Surrogate-model predictions

4H-SiC, one Mg atom in place of a host Si atom with Y occupying one Si site as its nearest neighbour by surrogate HSE06 (remark: shallow levels aren't counted) → -1/-2 level relative to the VBM 1.15 eV